A fitted model's guesses for materials that may not exist:

a-Al₂O₃ covered by AlNb, interfacial oxygen 4.5 nm⁻² was studied in ML-r2SCAN (remark: a learned potential made the glass), where its work of separation W_sep without relaxation equals 2.3 J/m2.

Cr2Ni2GaSb (Pmm2) was studied in ML-r2SCAN, where its modulus of rigidity equals 60 GPa.